Machine-learning estimates, not calculations

According to ML-predicted r2SCAN, the 0 state of interstitial Cd in Al2O3 (C2/m) (θ-phase) has a rate-limiting migration barrier of 0.57 eV.

At the estimated HSE06 level, P at a site normally held by Ga in the first coordination shell of Lu on the Ga sublattice in alpha-GaN (remark: shallow levels aren't counted) shows a +2/0 thermodynamic level (from VBM) of 2.86 eV.

According to estimated HSE06, a Mg_Zn substitution paired with a Li interstitial in zinc-blende ZnS has a neutral complex dissociation energy of 0.08 eV.

At the ML-HSE06 level, As at a site normally held by B adjacent to Br substituting for As in cubic BAs (F-43m) (remark: shallow levels aren't counted) shows a ε(+2/+1) referenced to the valence band edge of 0.77 eV.

According to ML-HSE06, Re on Si's site next to interstitial K in α-quartz SiO2 has a binding energy (positive if they attract) (Re_Si(+3) + K_i(+1) → Re_Si–K_i(+4)) of -1.87 eV.

At the surrogate HSE06 level, the Li_Si-V_Si pair in zircon (ZrSiO4) shows a binding energy, neutral complex from neutral partners of 1.76 eV.

According to ML-estimated HSE06, a complex of H at a site normally held by C and Be occupying one Si site at nearest-neighbour separation in 4H-SiC (remark: shallow levels aren't counted) has a transition level above valence band (0/-1) of 0.92 eV.

According to ML-predicted HSE06, Cd replacing a C atom next to S at a C site in cubic diamond (C) (remark: shallow levels aren't counted) has a E(-1/-2) − E_VBM of 5.2 eV.